Within ML-DFT (r2SCAN), strontium gallium nitride (Sr3Ga2N4) (#52) is found to have a mean κ_lat at room temperature with no phonon–isotope scattering (r2SCAN phonon BTE) of 2.7 W/(m K).

Within ML-DFT (r2SCAN), a dilute Si impurity in A15 molybdenum is found to have a heat of solution with respect to the pure elemental solute of -0.8 eV.

Within ML-r2SCAN+rVV10, amorphous silicon-nitrogen-hydrogen (37 at.% Si, 31 at.% N and 32 at.% H, 2.060 g/cc) (remark: a learned potential made the glass) is found to have a Young modulus of 82 GPa.

Within ML-DFT (r2SCAN), radium gold lead selenide (RaAu2PbSe4) (#50) is found to have an incompressibility of 27 GPa.

Within ML-r2SCAN+rVV10 with HSE06 band edges, In(101) on Ti-ended PbTiO3(100) (tetragonal perovskite structure) is found to have a φ_Bn of 0.6 eV.

Within ML-r2SCAN+rVV10 with HSE06 band edges, the NiSi2(110)/single-layer InSe junction (remark: this method failed a lab check) is found to have a φ_Bn of 0.5 eV.

the RhTe2/single-layer α-In2Se3 (octahedral In down) junction was studied in ML-r2SCAN+rVV10 with HSE06 band edges (remark: this method failed a lab check), where its φ_Bn equals -0.1 eV.

La3TaO7(110) deposited on PtS(112), fit 2 was studied in ML-r2SCAN+rVV10 with HSE06 band edges, where its hole barrier from La3TaO7 into PtS equals -1.6 eV.

Within ML-r2SCAN with HSE06 band edges, a Cu_Zn center in Zn2AlO2N (#36) (remark: further charges may be stable) is found to have a (+1/0) level relative to the valence band maximum of 0.7 eV.

Within ML-DFT (r2SCAN), a V_Ba^0 center in Ba4CaMn2O6S2 (#115) (at the Ba-rich extreme) is found to have an energy of formation of 5.5 eV.

Within ML-DFT (r2SCAN), NaPd2S3 (P-3m1) is found to have a formation energy per atom of -0.7 eV per atom.

Within ML-DFT (r2SCAN), a neutral Ca vacancy in CaPt3B (P4mm) (Ca-rich) is found to have an energy of formation of 3.8 eV.

an intermetallic ErIrBe4(210) slab (#216) was studied in ML-DFT (r2SCAN), where its surface formation energy equals 2.1 J/m².

Within ML-hybrid DFT (HSE06), yttrium nickel silicide (Y2Ni5Si4) (#69) is found to have an estimated bandgap of 0.0 eV.

intermetallic Hf16MnV (#25) was studied in ML-DFT (r2SCAN), where its modulus of elasticity in shear equals 56 GPa.

Within ML-DFT (r2SCAN), PdPbGa (Pnma) is found to have an unscreened plasma frequency of 5.2 eV.

Within ML-DFT (r2SCAN), dipotassium dimolybdate (K2Mo2O7) (#14) (remark: without LO-TO splitting) is found to have a highest phonon wavenumber at q = 0 (without LO–TO splitting) of 968 cm^-1.

Within ML-DFT (r2SCAN), ScRu deposited on InP(110) is found to have an energy per unit interface area of -0.9 J/m².

Y vacancy hopping in yttrium copper antimonide (Y5CuSb3) (#193) (path: the easiest) was studied in ML-r2SCAN+rVV10 on a learned potential's paths, where its migration energy equals 1.2 eV.

Within ML-r2SCAN+rVV10, strontium beryllium iodide (SrBeI4) (#88) is found to have a mean κ_lat at room temperature with no phonon–isotope scattering (r2SCAN phonon BTE) of 0.7 W/(m K).

Within ML-DFT (r2SCAN), intermetallic Ti6Zn7Pd8Au3 (#99) is found to have an estimated bandgap of 0.0 eV.

Within ML-r2SCAN with HSE06 band edges, TiCu2Al deposited on ZnO(000-1) (remark: this method failed a lab check) is found to have a φ_Bn of 0.2 eV.

Within an ML model of the study of a defect (r2SCAN, against HSE06's band edges), a Si_Al center in gallium aluminum arsenide (GaAl2As3) (#9) (remark: further charges may be stable) is found to have a ΔE_f of the defect at midgap under optimal growth conditions for its formation of 0.4 eV.

Within ML-r2SCAN with HSE06 band edges, Ti3Ga deposited on 3C-SiC(110) (remark: this method failed a lab check) is found to have a φ_Bn of 0.3 eV.

amorphous Se94Al6 oxide was studied in an ML model of a learned potential, where its volumetric mass density equals 3.7 g/cm³.

sodium calcium nickel fluoride (NaCaNiF6) (#163) was studied in ML-r2SCAN+U and PBEsol+U, where its optical dielectric constant equals 2.4.

MgTa2O6(100) deposited on MgTe2O5(110), fit 2 was studied in ML-r2SCAN+rVV10 with HSE06 band edges, where its hole barrier from MgTa2O6 into MgTe2O5 equals -1.8 eV.

intermetallic Y3Rh7Li2 (#166) was studied in ML-DFT (r2SCAN), where its estimated bandgap equals 0.0 eV.

Sr2AgPb2FeO6 (#30) was studied in ML-r2SCAN+U, where its formation energy per atom equals -1.9 eV per atom.

Hf4N3F2 (#132) was studied in ML-DFT (r2SCAN), where its estimated bandgap equals 0.0 eV.

a SZrTi2(10-12) slab (#194) was studied in ML-DFT (r2SCAN), where its r²SCAN ΔE_ads(H) equals -1.3 eV.

Within ML-hybrid DFT (HSE06), CaNi2AsO4 (#5) is found to have an optical dielectric constant of 5.0.